Machine-learning estimates, not calculations

Task: estimate the estimated HSE06 result for a pair made of a Se-for-O substitution and a Ti-for-Zr substitution in monoclinic ordered Hf0.5Zr0.5O2 (Pc) (an ordered alloy).
Answer: pairing energy ((Se_O–Ti_Zr)^{4+} formed from Se_O^{4+} + Ti_Zr^{0}, > 0 is attractive) 1.3 eV

Task: estimate the ML-predicted HSE06 result for a pair made of a Hf-for-Sn substitution and a W-for-Sn substitution in rutile SnO2.
Answer: pairing energy (neutral defects, > 0 is attractive) 0.14 eV

Q: What does ML-HSE06 give for a pair made of Fe at an interstitial site and Na at an interstitial site in zircon-type ZrSiO4?
A: The pairing energy ((Fe_i–Na_i)^{-} formed from Fe_i^{0} + Na_i^{-}, > 0 is attractive) is 0.62 eV.

Q: What does estimated HSE06 give for a pair made of a Te-for-O substitution and an O-site vacancy in monoclinic HfO2?
A: The pairing energy ((Te_O–V_O)^{3-} formed from Te_O^{2-} + V_O^{-}, > 0 is attractive) is 1.29 eV.

Task: estimate the ML-estimated HSE06 result for a pair made of an In-for-C substitution and a Pt-for-C substitution in 4H-SiC (P63mc).
Answer: pairing energy ((In_C–Pt_C)^{2-} formed from In_C^{-} + Pt_C^{-}, > 0 is attractive) 0.25 eV

Q: What does surrogate HSE06 give for a pair made of an In-for-B substitution and a La-for-B substitution in hexagonal BN?
A: The pairing energy (EF at the CBM, > 0 is attractive) is 0.7 eV.

Task: estimate the ML-estimated HSE06 result for P on O's site next to interstitial Na in alpha-Al2O3 (R-3c).
Answer: pairing energy (neutral defects, > 0 is attractive) 5.09 eV

Q: What does ML-predicted HSE06 give for a pair made of a La-for-In substitution and a N-for-P substitution in zinc-blende InP?
A: The pairing energy (neutral defects, > 0 is attractive) is 0.47 eV.

Task: estimate the surrogate HSE06 result for Na on Ga's site next to a vacancy of In in InGaZnO4 (P2/m) (an ordered alloy).
Answer: pairing energy ((Na_Ga–V_In)^{0} formed from Na_Ga^{0} + V_In^{0}, > 0 is attractive) 1.65 eV

Task: estimate the ML-HSE06 result for a pair made of an Al-for-Si substitution and an O-for-Ge substitution in zinc-blende Si0.5Ge0.5 (an ordered alloy).
Answer: pairing energy (neutral defects, > 0 is attractive) 1.88 eV

Task: estimate the ML-HSE06 result for a pair made of an Al-for-Ga substitution and a Br-for-As substitution in zinc-blende GaAs (F-43m).
Answer: pairing energy ((Al_Ga–Br_As)^{2+} formed from Al_Ga^{0} + Br_As^{2+}, > 0 is attractive) 0.07 eV

Task: estimate the ML-predicted HSE06 result for F on O's site next to Mg on Ge's site in rutile GeO2 (P42/mnm).
Answer: pairing energy (neutral defects, > 0 is attractive) 4.11 eV

Task: estimate the ML-estimated HSE06 result for C on O's site next to a vacancy of Mg in MgO (Fm-3m).
Answer: pairing energy ((C_O–V_Mg)^{+} formed from C_O^{3+} + V_Mg^{2-}, > 0 is attractive) 4.67 eV

Q: What does surrogate HSE06 give for a pair made of a N substitutional and a Se substitutional in diamond-cubic Ge (Fd-3m)?
A: The pairing energy ((N_Ge–Se_Ge)^{+} formed from N_Ge^{-} + Se_Ge^{2+}, > 0 is attractive) is 1.97 eV.

Task: estimate the estimated HSE06 result for La on Ga's site next to interstitial vanadium (V, which isn't a vacancy) in β-Ga2O3 (C2/m).
Answer: pairing energy ((La_Ga–vanadium_i)^{2+} formed from La_Ga^{0} + vanadium_i^{2+}, > 0 is attractive) 0.08 eV

Q: What does ML-estimated HSE06 give for As on Se's site next to Sn on W's site in 2H-WSe2 (P63/mmc)?
A: The pairing energy (EF at midgap, > 0 is attractive) is -0.39 eV.

Task: estimate the ML-HSE06 result for a pair made of a P-for-N substitution and a P-for-Si substitution in β-Si3N4 (P63/m).
Answer: pairing energy ((P_N–P_Si)^{+} formed from P_N^{0} + P_Si^{+}, > 0 is attractive) 0.76 eV

Q: What does ML-HSE06 give for Fe on In's site next to interstitial Ni in bixbyite In2O3 (Ia-3)?
A: The pairing energy ((Fe_In–Ni_i)^{0} formed from Fe_In^{-} + Ni_i^{+}, > 0 is attractive) is 1.05 eV.

Task: estimate the ML-HSE06 result for Ba on Si's site next to interstitial Cu in HfSiO4 (I41/amd).
Answer: pairing energy (neutral defects, > 0 is attractive) 6.16 eV

Task: estimate the ML-HSE06 result for a pair made of a Hf-for-Zn substitution and H at an interstitial site in wurtzite ZnO.
Answer: pairing energy ((Hf_Zn–H_i)^{3+} formed from Hf_Zn^{2+} + H_i^{+}, > 0 is attractive) -0.91 eV

Q: What does ML-HSE06 give for a pair made of an Al-for-Si substitution and a Be-for-Si substitution in α-quartz SiO2 (P3221)?
A: The pairing energy (EF at the CBM, > 0 is attractive) is -2.1 eV.

Q: What does ML-predicted HSE06 give for a pair made of C at an interstitial site and interstitial Ga in hexagonal GaN?
A: The pairing energy ((C_i–Ga_i)^{0} formed from C_i^{-} + Ga_i^{+}, > 0 is attractive) is 2.55 eV.

Task: estimate the ML-estimated HSE06 result for a pair made of an Ag substitutional and an Ag substitutional in diamond cubic Si.
Answer: pairing energy (neutral defects, > 0 is attractive) 1.71 eV

Q: What does estimated HSE06 give for a pair made of a Be-for-Ti substitution and a Zr-for-Ti substitution in rutile TiO2 (P42/mnm)?
A: The pairing energy ((Be_Ti–Zr_Ti)^{+} formed from Be_Ti^{+} + Zr_Ti^{0}, > 0 is attractive) is 0.15 eV.